Estimates, from a fitted model

Columns: ML-estimated elastic constant C11 [GPa]; ML-estimated Vickers hardness H_V [GPa]; ML-estimated characteristic Debye temperature [kelvins]
Ba$_{2.55}$Sr$_{0.45}$P$_{2}$O$_{8}$, 129, 4.23, 370
Fe$_{0.79}$Ni$_{0.21}$, 172, 2.15, 400
Mn2.43Fe0.47Ca0.12Al1.98Ge0.25Si2.75O12, 302, 13.2, 710
Mn$_{0.8}$Ag$_{4.74}$Li$_{1.58}$W$_{0.88}$, 121, 2.43, 230
Ba$_{3}$CeSiBr$_{4}$O$_{13}$, 74, 3.00, 260
CsRbBr2, 33.0, 0.125, 140
Ta$_{0.23}$W$_{0.77}$, 471, 6.4, 350
Y3MnZn3Ge2, 144, 4.93, 340
K$_{0.25}$Na$_{0.75}$Br, 39.4, 0.138, 200
MgBrF, 99, 1.64, 310
Sn$_{2.8}$Rh$_{1.2}$As$_{2.65}$, 164, 4.50, 260
TiPt2, 317, 4.21, 310
Mn0.2Ba0.8As0.94 (Pm-3m), 73, 2.82, 200
Ca0.14La1.86CuO4, 251, 6.8, 420
Pd0.98Pt0.02O2, 262, 10.0, 460
BCo$_{2}$Si$_{2}$, 356, 14.3, 590